Hf3Ac2K2O10 (#139) / ML-r²SCAN / G-modulus 61 GPa